Estimated by a model fitted to DFT

Ti3AlN(110) (Pm-3m)/LaLuO3(001) (Pnma) junction by ML-estimated r2SCAN+rVV10 (remark: this method failed a lab check: work of separation) => W_sep 2.54 J/m2
MgPd(110) (Pm-3m)/HoHg(111) (Pm-3m) junction by ML-estimated r2SCAN+rVV10 => W_sep 2.19 J/m2
Nb2C(100) (Pnma)/GdVO4(110) (I41/amd) junction by ML-estimated r2SCAN+rVV10 (remark: this method failed a lab check: work of separation) => W_sep 2.15 J/m2
Pm-3m ZrRh3(110) on Cmcm TaB(010) by ML-estimated r2SCAN+rVV10 => W_sep 5.59 J/m2
TaSe3(001) (P21/m)/ZrS3(001) (P21/m) junction by ML-estimated r2SCAN+rVV10 (remark: this method failed a lab check: work of separation) => W_sep 0.25 J/m2
InS(010) (Pnnm)/CaZn2P2(0001) (P-3m1) junction by ML-estimated r2SCAN+rVV10 => W_sep 0.65 J/m2
CuS(0001) (P63/mmc)/ZrS2(0001) (P-3m1) junction by ML-estimated r2SCAN+rVV10 (remark: this method failed a lab check: work of separation) => W_sep 1.13 J/m2
CoAl(110) on N-ended TaN(10−12) (tungsten carbide structure) by ML-estimated r2SCAN+rVV10 (remark: this method has passed no lab check, and failed one on pairs that react) => W_sep 2.43 J/m2
Ni(110) (Fm-3m)/LaCu2(10-11) (P6/mmm) junction by ML-estimated r2SCAN+rVV10 => W_sep 3.39 J/m2
MgTiO3(01-12) (R-3)/4H SiC(11-20) junction by ML-estimated r2SCAN+rVV10 => W_sep 3.1 J/m2
SrMg(111) (Pm-3m)/Ag(111) (Fm-3m) junction by ML-estimated r2SCAN+rVV10 => W_sep 1.74 J/m2
VRh3(110) (Pm-3m)/ScPt(110) (Pm-3m) junction by ML-estimated r2SCAN+rVV10 => W_sep 3.86 J/m2
LaScO3(001) (Pnma)/Ge3N4(10-10) (P31c) junction by ML-estimated r2SCAN+rVV10 => W_sep 2.28 J/m2
NiSi2(111) (Fm-3m)/Sc3InN(100) (Pm-3m) junction by ML-estimated r2SCAN+rVV10 => W_sep 2.77 J/m2
ErMg(111) (Pm-3m)/Mo(110) (Im-3m) junction by ML-estimated r2SCAN+rVV10 => W_sep 3.2 J/m2
Pd(111) (Fm-3m)/LuRh2(110) (Fd-3m) junction by ML-estimated r2SCAN+rVV10 => W_sep 4.11 J/m2
CuS(0001) (P63/mmc)/Te3SeO8(001) (P-1) junction by ML-estimated r2SCAN+rVV10 (remark: this method failed a lab check: work of separation) => W_sep 0.49 J/m2
SrSe(100) (Fm-3m)/GdVO4(110) (I41/amd) junction by ML-estimated r2SCAN+rVV10 => W_sep 0.59 J/m2
NiSi(011) (Pnma)/MoB(001) (I41/amd) junction by ML-estimated r2SCAN+rVV10 => W_sep 3.31 J/m2
WN(0001) (P-6m2)/Ni3P(101) (I-4) junction by ML-estimated r2SCAN+rVV10 => W_sep 5.02 J/m2
Im-3m Cr(100) on Pnma SrSnO3(010) by ML-estimated r2SCAN+rVV10 (remark: this method failed a lab check: work of separation) => W_sep 2.72 J/m2
Na(100) (Im-3m)/BaCu2O2(001) (I41/amd) junction by ML-estimated r2SCAN+rVV10 (remark: this method failed a lab check: work of separation) => W_sep 1.02 J/m2
VIr3(110) (Pm-3m)/SiC2N4(110) (Pn-3m) junction by ML-estimated r2SCAN+rVV10 (remark: this method failed a lab check: work of separation) => W_sep 1 J/m2
LiC(112) (Immm)/La2O2S(01-11) (P-3m1) junction by ML-estimated r2SCAN+rVV10 => W_sep 0.79 J/m2